Task: estimate the ML-r2SCAN result for SmPO₄ in I4₁/acd (remark: without LO-TO splitting).
Answer: ω_max(Γ) 1098 cm^-1

Task: estimate the ML-r2SCAN result for Tl₃GeF₇ in P4/mbm (remark: without LO-TO splitting).
Answer: ω_max(Γ) 619 cm^-1

Task: estimate the ML-r2SCAN+U result for TiSr₂O₄ in I4₁/acd (remark: without LO-TO splitting).
Answer: ω_max(Γ) 708 cm^-1

Task: estimate the ML-r2SCAN result for Cu₂Y₂O₅ in P4₂/m (remark: without LO-TO splitting).
Answer: ω_max(Γ) 610 cm^-1

Q: What does ML-r2SCAN give for Ca10Ta3Nb2Fe5O30 in P-1 (remark: without LO-TO splitting)?
A: The ω_max(Γ) is 838 cm^-1.

Task: estimate the ML-r2SCAN result for Li₂SO₃ in P2₁/c (remark: without LO-TO splitting).
Answer: ω_max(Γ) 1042 cm^-1

Q: What does ML-r2SCAN give for YGa₂InS₆ in C2/c (remark: without LO-TO splitting)?
A: The ω_max(Γ) is 392 cm^-1.

Task: estimate the ML-r2SCAN result for Mg2GeO4 in P-3m1 (remark: without LO-TO splitting).
Answer: ω_max(Γ) 840 cm^-1

Q: What does ML-r2SCAN give for CrLiCsO₄ in F4̄3m (remark: without LO-TO splitting)?
A: The ω_max(Γ) is 955 cm^-1.

Task: estimate the ML-r2SCAN+rVV10 result for SnCaK₂S₄ in I4̄2m (remark: without LO-TO splitting).
Answer: ω_max(Γ) 349 cm^-1

Task: estimate the ML-r2SCAN+rVV10 result for EuSr₃Br₈ in P2/m (remark: without LO-TO splitting).
Answer: ω_max(Γ) 165 cm^-1

Task: estimate the ML-r2SCAN+U result for TlVF5·2H2O in Imma (remark: without LO-TO splitting).
Answer: ω_max(Γ) 3761 cm^-1

Q: What does ML-r2SCAN give for Ag₃CuZnLi₃O₁₂ in Cc (remark: without LO-TO splitting)?
A: The ω_max(Γ) is 790 cm^-1.

Q: What does ML-r2SCAN+U give for Co₂BeO₄ in Fd3̄m (remark: without LO-TO splitting)?
A: The ω_max(Γ) is 820 cm^-1.

Task: estimate the ML-r2SCAN result for K3PuO4(OF)2·2H2O in P21/c (remark: without LO-TO splitting).
Answer: ω_max(Γ) 3699 cm^-1

Q: What does ML-r2SCAN give for CaB4S7 in Pmn21 (remark: without LO-TO splitting)?
A: The ω_max(Γ) is 785 cm^-1.

Task: estimate the ML-r2SCAN result for ordered GeSe₀.₈₇₅S₀.₁₂₅ in Cc (remark: without LO-TO splitting).
Answer: ω_max(Γ) 280 cm^-1

Task: estimate the ML-r2SCAN result for TeP₈Se₇O₄₄ in C2/c (remark: without LO-TO splitting).
Answer: ω_max(Γ) 1237 cm^-1

Q: What does ML-HSE06 give for Nb₃TaAs₄O₁₆ in Pna2₁ (remark: without LO-TO splitting)?
A: The ω_max(Γ) is 1015 cm^-1.

Q: What does ML-r2SCAN give for CaHf2O5 in P-1 (remark: without LO-TO splitting)?
A: The ω_max(Γ) is 785 cm^-1.

Task: estimate the ML-r2SCAN result for PbTiO3 in Pbcm (remark: without LO-TO splitting).
Answer: ω_max(Γ) 857 cm^-1

Q: What does ML-r2SCAN give for Al₂CaTe₂S₂ in R3̄m (remark: without LO-TO splitting)?
A: The ω_max(Γ) is 545 cm^-1.

Q: What does ML-HSE06 give for GaLiSi₂O₆ clinopyroxene in C2/c (remark: without LO-TO splitting)?
A: The ω_max(Γ) is 1089 cm^-1.

Task: estimate the ML-r2SCAN result for RaSrTe₂Ru₂O₁₂ in P3̄ (remark: without LO-TO splitting).
Answer: ω_max(Γ) 718 cm^-1